VPN$_3$ (R$\bar{3}$m) was studied in ML-r²SCAN, where its interband contribution to ε$_2$ at 0.5 eV equals 7.0.
Within ML-r²SCAN, TiIr4Pt4 (I4/mmm) is found to have an interband contribution to ε$_2$ at 0.5 eV of 133.
Within ML-r²SCAN, Pd$_3$Cr$_{11}$ (Immm) is found to have an interband contribution to ε$_2$ at 0.5 eV of 50.
Bi$_2$VTe$_5$ (R$\bar{3}$m) was studied in ML-r2SCAN+rVV10, where its interband contribution to ε$_2$ at 0.5 eV equals 23.6.